Estimates, from a fitted model

# ML-estimated Debye temperature Θ_D [kelvins]; ML-estimated melting point [kelvin]
MnGe2BH10 300 454
GdNaTe2 190 1515
Co0.97Ni0.03 (space group No. 229) 460 1706
C2FeY (space group No. 38) 520 1938
RhP 410 1508
LaPt0.6Ge1.4 (space group No. 109) 280 1713
NiNbTa 320 1914
CoY 290 1379
ZnSrGeF8 330 947
GdTeI3 120 890
Zr3Te7 190 1607
SnZnO 260 997
SrSb2 200 1223
Ce2AlOs9 230 2278
Ca3La2Ge3O12 440 1926
HoPt2.94Pd0.06As 220 1729
VBe3O5F 630 1444
Ga10In2CrAs14 300 1248
Ca(OK)2·K2O 330 1228
PtCaB3 440 1918
Gd0.094Ti0.93Al0.8296Br0.1464 450 1782
Ca4Yb2Bi6PtO18 290 1531
HoMo2Si2C 410 2107
Mg0.6Sc0.4 390 1173